Properties predicted by machine learning

ML-PBEsol run on CaZn2Ge2 in P4/nmm, (112) surface finished: surface formation energy = 0.73 J m-2
ML-r2SCAN+rVV10 run on MoSi2(110) with an Ir(001) overlayer (remark: this method failed a lab check) finished: interfacial cleavage energy = 5.47 J m-2